Surrogate-model predictions

According to ML-estimated r²SCAN+rVV10, the Nd$_{2}$O$_{3}$ (0001)/cubic GaN (111)A interface has a work of interfacial separation of 2.56 J/m^2.
At the ML-estimated r²SCAN+rVV10 level, the SrF$_{2}$ (110)/SrTiO$_{3}$ (100) interface shows a work of interfacial separation of 1.3 J/m^2.